Formula; Space group; Functional; Result
Y6Ti3Al3Mo14N51; No. 123; ML-r²SCAN; plasma frequency 1.82 eV
Mg4Cr3Fe7Rh; No. 71; ML-r²SCAN; plasma frequency 2.48 eV
Zr3TiC4; No. 221; ML-r²SCAN; plasma frequency 3.06 eV
Ca4NiMg; P21/m; ML-r²SCAN; plasma frequency 2.90 eV
Ti4Pd2N; No. 227; ML-r2SCAN, from the Fermi surface; mean plasma frequency 1.82 eV
RhPdMg3; No. 8; ML-r²SCAN; plasma frequency 4.98 eV
Sc8Ta18Fe3Mo15; No. 194; ML-r²SCAN; plasma frequency 2.19 eV
Ta4MoC4; No. 129; ML-r²SCAN; plasma frequency 4.49 eV
La3Sr7; Amm2; ML-r²SCAN; plasma frequency 1.10 eV
Ti2VSb; P42/mmc; ML-r²SCAN; plasma frequency 2.28 eV
PtCoIn5; No. 123; ML-r²SCAN; plasma frequency 4.83 eV
BaSrAs4Pd2Rh2; No. 139; ML-r²SCAN; plasma frequency 3.78 eV